Estimates from a network trained on simulations (not simulated directly).

## AlP1−xSbx (x = 0.4375)/ZnxCd1−xSe (x = 0.6875), coherently strained to (110)-oriented InP
ML-HSE06+SOC results
remark: this method failed a lab check
conduction-band offset (Zn0.6875Cd0.3125Se minus AlP0.5625Sb0.4375): -0.5 eV

## LaAl2As2 (space group P-3m1, No. 164), Al–As antisite pair, charge: 0
ML-r2SCAN results
formation energy of a pair of neighbouring anti-site defects: 2.4 eV

## hexagonal NbN(10-11)/SrMg2Sb2(0001) Schottky contact
ML-r2SCAN+rVV10 with HSE06 band edges results
remark: this method failed a lab check
n-SBH: 0.2 eV

## a-Al0.54Ti0.46O1.19N0.36
ML-r2SCAN results
remark: a learned potential made the glass
low-frequency dielectric constant: 18

## PtHf4N3 (space group P63/mmc, No. 194)
ML-r2SCAN results
electron-phonon resistivity at 300 K: 51 μΩ·cm

## P4/mbm Hf3Si2(100) on I-42m Cu2ZnGeSe4(001), fit 2
ML-r2SCAN+rVV10 with HSE06 band edges results
remark: this method failed a lab check
n-SBH: 0.4 eV

## amorphous Bi83Te17 oxide
ML-r2SCAN results
remark: a learned potential made the glass
low-frequency dielectric constant: 26

## P42/mcm AgTaF6(001) on Fm-3m CaO(100)
ML-r2SCAN+rVV10 with HSE06 band edges results
valence-band offset (AgTaF6 minus CaO): -2.3 eV

## (001)-oriented PrAu2Pt4 surface (space group P42/mnm, No. 136)
ML-r2SCAN results
specific surface energy: 1.4 J/m^2

## crystalline Lu3Mg/a-ZrO2
ML-r2SCAN results
remark: a learned potential made the glass; this method failed a lab check
Φ_m,eff: 3.5 eV

## Gd3ONS2 (space group C2/m), neutral O vacancy, O-rich
ML-r2SCAN results
formation energy E_f: 6.3 eV

## W2C(101)/SrO(100) Schottky contact
ML-r2SCAN+rVV10 with HSE06 band edges results
remark: this method failed a lab check
n-SBH: 0.9 eV

## SrxCa1−xSnO3 (x = 0.5)/YAlxIn1−xO3 (x = 0.25), coherently strained to (001)-oriented Ca0.5Pb0.5TiO3
an ML model of a dielectric-dependent hybrid+SOC results
remark: this method failed a lab check
valence-band offset (Sr0.5Ca0.5SnO3 minus YAl0.25In0.75O3): -1.0 eV

## LaMgGa3FeNi3 (space group P21)
ML-r2SCAN results
intraband plasma frequency: 2.4 eV

## Nb2CdSnMo2O12 (space group P-1, No. 2), at 300 K
ML-r2SCAN+U results
lattice thermal conductivity κ_l in the absence of isotopic disorder: 4 W/(m·K)

## ML GaTe/Re(10-10) interface
ML-r2SCAN+rVV10 with HSE06 band edges results
remark: this method failed a lab check
n-SBH: 0.9 eV